Estimates for ideal, clean interfaces

{"formula": "Pm-3m FeCo(110) on R-3m NaLuS2(10-14)", "xc": "surrogate r2SCAN+rVV10", "remark": "this method failed a lab check: work of separation", "ideal work of separation [J/m2]": 1.5}
{"formula": "I4/mmm TiGa3(112) on P63mc GaN(10-10)", "xc": "surrogate r2SCAN+rVV10", "remark": "this method failed a lab check: work of separation", "ideal work of separation [J/m2]": 2.3}
{"formula": "I4/mmm NbGa3(101) on P212121 BaGeO3(001)", "xc": "surrogate r2SCAN+rVV10", "remark": "this method failed a lab check: work of separation", "ideal work of separation [J/m2]": 0.8}
{"formula": "V-ended SrVO3 (001) (cubic perovskite structure)–Ba (110) interface", "xc": "surrogate r2SCAN+rVV10", "remark": "this method has passed no lab check, and failed one on pairs that react", "ideal work of separation [J/m2]": 2.1}
{"formula": "tetragonal TaO2 (101) on a hexagonal Pd2Si (11-21) substrate", "xc": "surrogate r2SCAN+rVV10", "ideal work of separation [J/m2]": 2.3}
{"formula": "cubic ZrRh3 (111) on a tetragonal CuAl2 (211) substrate", "xc": "surrogate r2SCAN+rVV10", "ideal work of separation [J/m2]": 4.3}
{"formula": "orthorhombic Ag2GeS3 (010) on a hexagonal MoSe2 (0001) substrate", "xc": "surrogate r2SCAN+rVV10", "ideal work of separation [J/m2]": 0.3}
{"formula": "pyrochlore Bi2Ru2O7 (111) on a C15 LuIr2 (100) substrate", "xc": "surrogate r2SCAN+rVV10", "ideal work of separation [J/m2]": 3.1}
{"formula": "B2 TbMg (110) on a trigonal Si3N4 (10-10) substrate", "xc": "surrogate r2SCAN+rVV10", "remark": "this method failed a lab check: work of separation", "ideal work of separation [J/m2]": 3.2}
{"formula": "C2/m CuAl(11-2) on P213 CoSi(100)", "xc": "surrogate r2SCAN+rVV10", "ideal work of separation [J/m2]": 2.8}
{"formula": "hexagonal NiSb (10-10) on a monoclinic Ta6S (10-1) substrate", "xc": "surrogate r2SCAN+rVV10", "ideal work of separation [J/m2]": 2.5}
{"formula": "TaB (111) (CrB structure)–Li (110) interface", "xc": "surrogate r2SCAN+rVV10", "remark": "this method has passed no lab check, and failed one on pairs that react", "ideal work of separation [J/m2]": 2.3}
{"formula": "Td-WTe2 (001) on an orthorhombic Ti6Ge5 (011) substrate", "xc": "surrogate r2SCAN+rVV10", "ideal work of separation [J/m2]": 1.3}
{"formula": "Fm-3m Co2FeGa(100) on I4/mcm Mo2B(001)", "xc": "surrogate r2SCAN+rVV10", "ideal work of separation [J/m2]": 5.3}
{"formula": "I4/mmm HfH2(101) on P63/mcm Ti5Si3(10-11)", "xc": "surrogate r2SCAN+rVV10", "ideal work of separation [J/m2]": 2.9}
{"formula": "cubic BaNbO3 (100) on a cubic La (110) substrate", "xc": "surrogate r2SCAN+rVV10", "ideal work of separation [J/m2]": 2.5}
{"formula": "Pnma CoB(001) on Cmcm InVO4(011)", "xc": "surrogate r2SCAN+rVV10", "remark": "this method failed a lab check: work of separation", "ideal work of separation [J/m2]": 1.9}
{"formula": "orthorhombic BaPd (111) on a TaN (10-10) [P-6m2] substrate", "xc": "surrogate r2SCAN+rVV10", "ideal work of separation [J/m2]": 1.6}
{"formula": "P21 HfZrO4(001) [ferroelectric hafnia (100)] on Fm-3m Rb2PtCl6(100)", "xc": "surrogate r2SCAN+rVV10", "ideal work of separation [J/m2]": 0.3}
{"formula": "LiF (001) (rock salt structure)–AgMg (110) interface", "xc": "surrogate r2SCAN+rVV10", "remark": "this method failed a lab check: a work of adhesion's change between two substrates", "ideal work of separation [J/m2]": 0.5}
{"formula": "orthorhombic NiGe (001) on a cubic Rb2TeCl6 (100) substrate", "xc": "surrogate r2SCAN+rVV10", "remark": "this method failed a lab check: work of separation", "ideal work of separation [J/m2]": 0.3}
{"formula": "orthorhombic Cu2SnTe3 (101) on a rhombohedral BiI3 (0001) substrate", "xc": "surrogate r2SCAN+rVV10", "remark": "this method failed a lab check: work of separation", "ideal work of separation [J/m2]": 0.3}
{"formula": "Fm-3m ThN(111) on Im-3m Ta(110)", "xc": "surrogate r2SCAN+rVV10", "ideal work of separation [J/m2]": 3.4}
{"formula": "Fm-3m Pt(100) on R-3c LaAlO3(01-12)", "xc": "surrogate r2SCAN+rVV10", "remark": "this method failed a lab check: work of separation", "ideal work of separation [J/m2]": 1.7}